Task: estimate the ML-r2SCAN+rVV10 result for the (010) surface plane of lithium phosphate (Li3PO4) (Pmn21, #31).
Answer: ionization potential 6.4 eV

Q: What does ML-r2SCAN+D4 give for YSiBr5 (P21/m, #11)?
A: The formation energy is -1.4 eV/atom.